Estimated by a model fitted to DFT

germanium, In–Zn defect pair (In_Ge–Zn_Ge) | surrogate HSE06 | pair binding energy ((In_Ge-Zn_Ge)^{2-} from In_Ge^{-} + Zn_Ge^{2-} + h⁺, positive means attraction) -0.27 eV
gallium monophosphide, Be_i migration, q=+2 | ML-predicted r2SCAN | migration barrier 0.83 eV
elemental silicon, Ca–Sn defect pair (Ca_Si–Sn_Si) | ML-estimated HSE06 (remark: shallow levels aren't counted) | donor level (+/0) above Ev 0.21 eV
HfZrO4 (Pc), Cd on Zr's site next to Y on Hf's site, an ordered alloy | estimated HSE06 (remark: shallow levels aren't counted) | transition level (−/3−) above Ev 1.38 eV
zircon-type hafnium(IV) silicate, F–Mg defect pair (F_O–Mg_Si) | estimated HSE06 | pair binding energy ((F_O-Mg_Si)^{2+} from F_O^{+} + Mg_Si^{+}, positive means attraction) 1.04 eV
gallium mononitride, F–Ga defect pair (F_N–Ga_i) | ML-estimated HSE06 (remark: shallow levels aren't counted) | transition level (3+/+) above Ev 1.95 eV
alpha-beryllium monoxide, B–Ti defect pair (B_Be–Ti_Be) | estimated HSE06 (remark: shallow levels aren't counted) | triple donor level (3+/2+) above Ev 3.2 eV
beta-Ga2O3 (C2/m), P on Ga's site next to Te on O's site | surrogate HSE06 | pair binding energy ((P_Ga-Te_O)^{2+} from P_Ga^{2+} + Te_O^{0}, positive means attraction) 0.28 eV
bixbyite In2O3 (Ia-3), W on In's site next to interstitial Co | ML-estimated HSE06 (remark: shallow levels aren't counted) | transition level (5+/4+) above Ev 1.2 eV
zinc-blende ZnS, Co_i migration, q=+3 | ML-predicted r2SCAN | migration barrier 1.14 eV
α-quartz silicon(IV) oxide (#154), vacancy–F defect pair (V_Si–F_i) | estimated HSE06 | pair binding energy ((V_Si-F_i)^{5-} from V_Si^{4-} + F_i^{-}, positive means attraction) -1.56 eV
monoclinic hafnium(IV) oxide (#14), Al–N defect pair (Al_Hf–N_i) | surrogate HSE06 | pair binding energy (neutral pair from neutral constituents, positive means attraction) 3.05 eV
4H-carborundum, Be–N defect pair (Be_C–N_i) | estimated HSE06 | pair binding energy ((Be_C-N_i)^{3+} from Be_C^{+} + N_i^{2+}, positive means attraction) 3.83 eV
sinoite (disilicon dinitride oxide), Sb–vacancy defect pair (Sb_Si–V_Si) | estimated HSE06 (remark: shallow levels aren't counted) | double donor level (2+/+) above Ev 0.19 eV
monoclinic zirconium(IV) oxide, Sc–C defect pair (Sc_Zr–C_i) | estimated HSE06 | pair binding energy ((Sc_Zr-C_i)^{0} from Sc_Zr^{-} + C_i^{+}, positive means attraction) 0.59 eV
rutile germanium(IV) oxide, C_i migration, q=-2 | estimated HSE06 | migration barrier 1.76 eV
cuprite red copper oxide, interstitial vanadium diffusion, q=0 | surrogate HSE06 | migration barrier 0.68 eV
cubic yttrium sesquioxide (#206), Ge–Co defect pair (Ge_Y–Co_i) | ML-predicted HSE06 | pair binding energy (Fermi energy at mid-gap, positive means attraction) 0.41 eV
antiferrodistortive strontium titanium trioxide, As–C defect pair (As_Ti–C_O) | ML-estimated HSE06 (remark: shallow levels aren't counted) | transition level (3+/+) above Ev 2.62 eV
corundum (aluminum(III) oxide), Cu–K defect pair (Cu_i–K_i) | surrogate HSE06 | pair binding energy ((Cu_i-K_i)^{2+} from Cu_i^{+} + K_i^{+}, positive means attraction) -0.13 eV
SnO (P4/nmm), Cr migration by the interstitial mechanism, tetragonal, charge +2 | ML-HSE06 | migration barrier 0.74 eV
indium monophosphide, P–Sb defect pair (P_In–Sb_In) | ML-HSE06 (remark: shallow levels aren't counted) | triple donor level (3+/2+) above Ev 0.27 eV
hexagonal La2O3 (P-3m1), C on La's site next to Te on O's site | surrogate HSE06 (remark: shallow levels aren't counted) | transition level (4−/5−) above Ev 4.51 eV
aluminium nitride, La–vacancy defect pair (La_Al–V_Al) | surrogate HSE06 (remark: shallow levels aren't counted) | acceptor level (0/−) below Ec 3.61 eV
c-boron nitride, pair made of a substitutional cadmium impurity at the boron site and a substitutional zinc impurity at the boron site | ML-predicted HSE06 | pair binding energy (neutral pair from neutral constituents, positive means attraction) 0.57 eV
rutile SnO2 (P42/mnm), W on Sn's site next to interstitial F | ML-HSE06 | pair binding energy ((W_Sn-F_i)^{2+} from W_Sn^{2+} + F_i^{0}, positive means attraction) 0.19 eV
zinc monoxide, Cl–Mn defect pair (Cl_O–Mn_Zn) | ML-estimated HSE06 | pair binding energy (Fermi energy at mid-gap, positive means attraction) 0.15 eV
fluorite-type calcium difluoride, As_i migration, q=+1 | surrogate r2SCAN | migration barrier 1.1 eV
monoclinic indium gallium zinc oxide (#10), B–La defect pair (B_In–La_Zn), an ordered alloy | ML-estimated HSE06 (remark: shallow levels aren't counted) | double donor level (2+/+) below Ec 2.89 eV
rhombohedral lanthanum aluminium oxide, B_i migration, q=+1 | estimated r2SCAN | migration barrier 1.56 eV
2H-tungsten(IV) selenide (#194), Sb–Sc defect pair (Sb_W–Sc_W) | surrogate HSE06 | pair binding energy ((Sb_W-Sc_W)^{-} from Sb_W^{-} + Sc_W^{0}, positive means attraction) 0.16 eV
ordered zinc-blende In0.5Ga0.5As, vacancy-mediated Si diffusion on the As sublattice, q=+2 | ML-predicted r2SCAN | migration barrier 2.08 eV